Surrogate-model predictions

## Ag<sub>5</sub>SbS<sub>4</sub>(110) (Cmc2<sub>1</sub>)/SrMg<sub>2</sub>As<sub>2</sub>(0001) (P-3m1) interface
surrogate r²SCAN+rVV10 results
work of separation: 0.66 J/m2

## nickel monoaluminide (110)/TaN-terminated ditantalum nitride (10−11) stack
surrogate r²SCAN+rVV10 results
remark: this method has passed no lab check, and failed one on pairs that react
work of separation: 2.63 J/m2

## aluminum(111) (Fm-3m)/AuSn<sub>4</sub>(001) (Ccce) interface
surrogate r²SCAN+rVV10 results
work of separation: 1.09 J/m2

## I41md NbAs(001) on Pnma BaBr2(100)
surrogate r²SCAN+rVV10 results
remark: this method failed a lab check: work of separation
work of separation: 0.95 J/m2

## pentatitanium trisilicide (10-10) (P6<sub>3</sub>/mcm)/sodium hydride (100) (Fm-3m) interface
surrogate r²SCAN+rVV10 results
remark: this method failed a lab check: work of separation
work of separation: 1.29 J/m2

## Fm-3m ScSb(100) on Pnma PbCl2(100)
surrogate r²SCAN+rVV10 results
remark: this method failed a lab check: work of separation
work of separation: 0.63 J/m2

## AlTi<sub>4</sub>N<sub>3</sub>(0001) (P6<sub>3</sub>/mmc)/dihafnium silicide (211) (I4/mcm) interface
surrogate r²SCAN+rVV10 results
work of separation: 4.29 J/m2

## P6/mmm NbB2(10-11) on P63/mmc PtSn(10-10)
surrogate r²SCAN+rVV10 results
work of separation: 1.69 J/m2

## lead fluoride (111) (Fm-3m)/potassium tetrafluoroaluminate (001) (P4/mbm) interface
surrogate r²SCAN+rVV10 results
work of separation: 0.19 J/m2

## P4/nmm Ta2Se(001) on Fm-3m Ca(111)
surrogate r²SCAN+rVV10 results
work of separation: 1.36 J/m2

## Sb<sub>2</sub>Te(0001) (P-3m1)/niobium nitride (100) (Fm-3m) interface
surrogate r²SCAN+rVV10 results
work of separation: 0.83 J/m2

## R-3m Ti5Al2C3(0001) on Fm-3m CeO2(110)
surrogate r²SCAN+rVV10 results
remark: this method failed a lab check: work of separation
work of separation: 3.44 J/m2

## Fm-3m HgF2(100) on I-42m Cu2CdSnS4(001)
surrogate r²SCAN+rVV10 results
work of separation: 0.74 J/m2

## Ti<sub>3</sub>AlN(100) (Pm-3m)/MgAg(100) (Pm-3m) interface
surrogate r²SCAN+rVV10 results
work of separation: 2.24 J/m2

## P-3m1 ZrTe2(0001) on P63/mmc PdTe(10-10)
surrogate r²SCAN+rVV10 results
work of separation: 0.28 J/m2

## P-6m2 MoC(10-11) on Fm-3m CaF2(111)
surrogate r²SCAN+rVV10 results
remark: this method failed a lab check: work of separation
work of separation: 0.68 J/m2

## SrPd<sub>5</sub>(0001) (P6/mmm)/molybdenum(100) (Im-3m) interface
surrogate r²SCAN+rVV10 results
work of separation: 4.58 J/m2

## niobium monoboride (111) (Cmcm)/BaMg<sub>2</sub>Bi<sub>2</sub>(10-11) (P-3m1) interface
surrogate r²SCAN+rVV10 results
remark: this method failed a lab check: work of separation
work of separation: 1.63 J/m2

## Pbam Ru5Si3(110) on Pnma Sb2Se3(100)
surrogate r²SCAN+rVV10 results
remark: this method failed a lab check: work of separation
work of separation: 2.22 J/m2

## TbZn(100) (Pm-3m)/TmAu(110) (Pm-3m) interface
surrogate r²SCAN+rVV10 results
work of separation: 2.4 J/m2

## P6/mmm HfB2(11-20) on P4/mcc TaTe4(100)
surrogate r²SCAN+rVV10 results
work of separation: 1.44 J/m2

## Co<sub>2</sub>MnSi(110) (Fm-3m)/silicon(100) (Fd-3m) interface
surrogate r²SCAN+rVV10 results
remark: this method failed a lab check: work of separation
work of separation: 3.29 J/m2

## Hf<sub>5</sub>Al<sub>3</sub>N(10-10) (P6<sub>3</sub>/mcm)/CaGeN<sub>2</sub>(001) (I-42d) interface
surrogate r²SCAN+rVV10 results
remark: this method failed a lab check: work of separation
work of separation: 2.62 J/m2

## Ti<sub>5</sub>Se<sub>4</sub>(110) (I4/m)/magnesium ditelluride (100) (Pa-3) interface
surrogate r²SCAN+rVV10 results
remark: this method failed a lab check: work of separation
work of separation: 0.47 J/m2